Neural-network predictions (not first-principles results):

ML-r²SCAN run on monoclinic Au3Ga4InS6Se8V3 (C2/m) finished: modulus of rigidity = 18.0 GPa
ML-r2SCAN+rVV10 with HSE06 band edges run on WSSe monolayer (S side down)/PtTe interface (remark: this method failed a lab check) finished: electron Schottky barrier = 0.82 eV